ML-r2SCAN with HSE06's shift predicts that amorphous 79TeO2·21HfO2 (remark: a learned potential made the glass; this method failed a lab check) has an estimated Eg (Tauc) of 3.66 eV.
ML-r2SCAN with HSE06's shift predicts that amorphous 87.1TiO2·7.5Al2O3·5.4SiO2 (remark: a learned potential made the glass; this method failed a lab check) has an estimated Eg (Tauc) of 4.07 eV.
ML-r2SCAN with HSE06's shift gives amorphous Si52La29Zr19 oxynitride with 24% N (remark: a learned potential made the glass; this method failed a lab check) an estimated Eg (Tauc) of 4.23 eV.
ML-r2SCAN with HSE06's shift predicts that amorphous 73.9Ta2O5·26.1GeO2 (remark: a learned potential made the glass; this method failed a lab check) has an estimated Eg (Tauc) of 4.75 eV.
ML-r2SCAN with HSE06's shift predicts that amorphous C56P44 oxide (remark: a learned potential made the glass; this method failed a lab check) has an estimated Eg (Tauc) of 6.48 eV.
ML-r2SCAN with HSE06's shift predicts that amorphous 52.4ZrO2·22P2O5·25.6TiO2 (remark: a learned potential made the glass; this method failed a lab check) has an estimated Eg (Tauc) of 4.44 eV.
ML-r2SCAN with HSE06's shift predicts that amorphous 67.9P2O5·20.8La2O3·11.3SiO2 (remark: a learned potential made the glass; this method failed a lab check) has an estimated Eg (Tauc) of 6.94 eV.
ML-r2SCAN with HSE06's shift gives amorphous 53.2La2O3·41.3HfO2·5.6Al2O3 (remark: a learned potential made the glass; this method failed a lab check) an estimated Eg (Tauc) of 5.27 eV.
ML-r2SCAN with HSE06's shift predicts that amorphous 81.8Al2O3·18.2HfO2 (remark: a learned potential made the glass; this method failed a lab check) has an estimated Eg (Tauc) of 5.92 eV.
ML-r2SCAN with HSE06's shift predicts that amorphous Ta48Zr38B14 oxide (remark: a learned potential made the glass; this method failed a lab check) has an estimated Eg (Tauc) of 4.82 eV.
ML-r2SCAN with HSE06's shift predicts that amorphous Si89Mg11 oxide (remark: a learned potential made the glass; this method failed a lab check) has an estimated Eg (Tauc) of 7.12 eV.
ML-r2SCAN with HSE06's shift predicts that amorphous 89SiO2·11SrO (remark: a learned potential made the glass; this method failed a lab check) has an estimated Eg (Tauc) of 6.94 eV.
ML-r2SCAN with HSE06's shift gives amorphous La79Al21 oxide (remark: a learned potential made the glass; this method failed a lab check) an estimated Eg (Tauc) of 5.14 eV.
ML-r2SCAN with HSE06's shift predicts that a-Ge22Sb6Te31Se41 (remark: a learned potential made the glass; this method failed a lab check) has an estimated Eg (Tauc) of 1.02 eV.
ML-r2SCAN with HSE06's shift gives amorphous 46ZrO2·43TiO2·11HfO2 (remark: a learned potential made the glass; this method failed a lab check) an estimated Eg (Tauc) of 4.27 eV.
ML-r2SCAN with HSE06's shift gives amorphous 27B2O3·19P2O5·38SiO2·16.1CaO (remark: a learned potential made the glass; this method failed a lab check) an estimated Eg (Tauc) of 7.53 eV.
ML-r2SCAN with HSE06's shift predicts that amorphous 62TeO2·38ZrO2 (remark: a learned potential made the glass; this method failed a lab check) has an estimated Eg (Tauc) of 3.78 eV.
ML-r2SCAN with HSE06's shift gives amorphous Si54Al20B15Na11 oxide (remark: a learned potential made the glass; this method failed a lab check) an estimated Eg (Tauc) of 6.95 eV.
ML-r2SCAN with HSE06's shift predicts that amorphous 64.9TiO2·18.8SiO2·11.5ZrO2·4.7Al2O3 (remark: a learned potential made the glass; this method failed a lab check) has an estimated Eg (Tauc) of 4.20 eV.
ML-r2SCAN with HSE06's shift predicts that a-Ga18Ge28P54 (remark: a learned potential made the glass; this method failed a lab check) has an estimated Eg (Tauc) of 1.46 eV.
ML-r2SCAN with HSE06's shift gives amorphous Si$_{0.9}$Ge$_{0.1}$O$_{0.98}$N$_{0.68}$ (remark: a learned potential made the glass; this method failed a lab check) an estimated Eg (Tauc) of 4.72 eV.
ML-r2SCAN with HSE06's shift gives amorphous 56.8SiO2·17.3Ta2O5·19.8BaO·6.2La2O3 (remark: a learned potential made the glass; this method failed a lab check) an estimated Eg (Tauc) of 5.32 eV.
ML-r2SCAN with HSE06's shift predicts that a-Ge25As11Te58Se6 (remark: a learned potential made the glass; this method failed a lab check) has an estimated Eg (Tauc) of 0.65 eV.
ML-r2SCAN with HSE06's shift predicts that amorphous 51.1GeO2·35.2TiO2·13.6B2O3 (remark: a learned potential made the glass; this method failed a lab check) has an estimated Eg (Tauc) of 4.71 eV.